{"formula": "tetragonal Ba₂HfS₄(001) covered by rhombohedral RbLaSe₂(0001)", "xc": "ML-r²SCAN+rVV10 with HSE06 band edges", "hole barrier from RbLaSe₂ into Ba₂HfS₄ [eV]": 1.7}
{"formula": "NaCoSi₄Ag₆O₁₃", "sg": "P1̄", "xc": "ML-DFT (r2SCAN)", "formation energy from the elements [eV atom⁻¹]": -1.7}
{"formula": "a-Ge₂₅Te₄₁Se₂₂S₁₂", "xc": "ML-r²SCAN+rVV10", "remark": "a learned potential made the glass", "formation energy [eV atom⁻¹]": -0.1}
{"formula": "Re₃Mo₃InTe₈", "sg": "R3", "xc": "ML-r²SCAN+rVV10", "B_0 [GPa]": 52}